Task: estimate the ML-r²SCAN with HSE06 band edges result for an ErS/AlSb(001) Schottky junction (remark: this method failed a lab check; 4f levels left out).
Answer: n-type Schottky barrier height 1.2 eV

Q: What does ML-r²SCAN with HSE06 band edges give for an YRh$_5$/AlGaN$_2$(0001) Schottky junction (remark: this method failed a lab check)?
A: The n-type Schottky barrier height is 2.0 eV.

Q: What does ML-r²SCAN with HSE06 band edges give for a Sc$_3$In/SiGe(110) Schottky junction (remark: this method failed a lab check)?
A: The n-type Schottky barrier height is 0.5 eV.

Task: estimate the ML-r²SCAN with HSE06 band edges result for ZrIr3 on Si(111), with segregated S (remark: this method failed a lab check).
Answer: n-type Schottky barrier height 0.5 eV